Estimates, from a fitted model

For each compound: ML-estimated band gap [electronvolts]; ML-estimated Debye temperature [kelvins]; ML-estimated compression modulus [GPa]
Lu4Te7: 0.54 186 47.1
RbGaSe2: 2.71 174 23.8
RbNa5(PS4)2: 3.59 248 23.8
BaSrZn0.92Mn0.08WO6: 3.06 360 138
Rb0.6Cs0.4Cl: 8.13 161 16.8
RbBi2.7As0.3Se5: 0.61 151 28.4
KFe2Te5: 0.28 158 24.2
CaMgRuO4: 1.04 446 129
CaIn2O2.4Te1.6: 1.68 225 55
Na2CuBr2Cl2: 2.08 177 19.1
Cr0.25In32Ir5.75Se21: 0.91 189 56
Ba1.201Sr6.8059Sc7.949Si2.043Se24: 1.78 244 50
GaC8ClO8: 4.17 270 16.1
OB: 5.20 617 43.1
In0.2Ga0.8CuTe2: 1.23 219 48.6
In0.5P0.75Ga0.25As0.5: 1.01 274 61